# Machine-learning estimates for known or invented materials (not first-principles results)

With ML-r2SCAN, we obtain for GdCo₁₂Si₆ in R3̄m an rms Fermi velocity ⟨v_F²⟩^(1/2) of 2.69 ×10⁵ m/s.
With ML-r2SCAN, we obtain for Sc₁₀Nb₁₂MoW in Cmmm an interband imaginary permittivity ε″ at 0.5 eV of 116.